# Values estimated by a neural network for known or invented materials (not simulated directly)

When a (001)-oriented monoclinic C16H12CdN6O4 surface (space group No. 15) (from the bulk band edges) is calculated with ML-HSE06, the IP is 6.75 eV.
When cubic Mg6CrO8 (space group No. 225) is calculated with ML-HSE06, the estimated band gap is 2.64 eV.
When monoclinic CaSrBiTaO6 (space group No. 7) is calculated with ML-HSE06, the estimated band gap is 4.14 eV.
We ran ML-r²SCAN on orthorhombic Zr4H2Se3SF6 (space group No. 58) and found that its high-frequency dielectric constant ε_∞ (r2SCAN) is 6.08.